Estimates, from a fitted model

# ML-estimated thermal conductivity κ [W/m·K]; ML-estimated melting temperature T_m [K]; ML-estimated linear expansion coefficient [10⁻⁶/K]; ML-estimated Young's modulus [GPa]
CaPdSn, 21, 1396, 16.9, 73
LaMnBi2, 8, 1311, 15.9, 68
Cu3NbS3.91Se0.09, 3.8, 1414, 11.5, 62
Zn0.95In0.05S, 9, 1771, 7.0, 80
Mo3S10Sr, 1.7, 986, 15.2, 38
PdAl3, 43, 1257, 14.6, 150
Na2Pd3Se4, 1.7, 983, 22.1, 36
CuIrCl6, 1.7, 502, 25.9, 22
Cs3NbS4, 0.8, 1202, 29.9, 18
Sr4DyBi3O10, 1.1, 1524, 12.1, 90
CsBr2 (Pnna), 0.48, 607, 44.0, 11
Sb3Te3H7O5, 1.4, 556, 20.4, 24
TbCu0.85Na0.15N2, 5.2, 1629, 10.3, 180
SnAs7Cu3, 2.5, 846, 10.4, 90
RbAuSe2, 0.68, 854, 28.6, 23
YSBO2, 5.6, 1489, 8.1, 66